Estimates, from a fitted model

ML-estimated highest optical mode frequency [cm⁻¹]
Ni2H6C6N9F: 3632
CaIr0.48Rh0.52O3: 672
Gd3 Na3 O12 W2: 818
B8 K1: 1204
manganese carbodiimide: 1998
C6 Cs2 Li1 Mn1 Ni6: 1181
Sr3Ag12H2O10: 1106
C1 P1 Rb1 Se1: 1605